Estimates for ideal, clean interfaces

1. NdNbO$_4$(22$\bar{1}$)/Mg$_2$Si(111) junction: surrogate r2SCAN+rVV10 interfacial work of separation 1 J m-2
2. HfN(100)/FeNi$_3$(100) junction: surrogate r2SCAN+rVV10 interfacial work of separation 3.4 J m-2
3. Be(0001)/Ru$_5$Si$_3$(010) junction: surrogate r2SCAN+rVV10 interfacial work of separation 3.8 J m-2
4. W$_2$B(101)/HgPo(100) junction: surrogate r2SCAN+rVV10 interfacial work of separation 2.3 J m-2
5. CaSnF$_6$(01$\bar{1}$2)/MgB$_7$(001) junction: surrogate r2SCAN+rVV10 interfacial work of separation 2.3 J m-2
6. RbNdSe$_2$(10$\bar{1}$4)/HfPdSn(100) junction: surrogate r2SCAN+rVV10 interfacial work of separation 1.3 J m-2
7. Fm-3m Ni(100) on Pbca ZnAs(100): surrogate r2SCAN+rVV10 (remark: this method failed a lab check: work of separation) interfacial work of separation 2.7 J m-2
8. La$_2$BiO$_2$(101)/Sb$_2$Te(0001) junction: surrogate r2SCAN+rVV10 interfacial work of separation 0.8 J m-2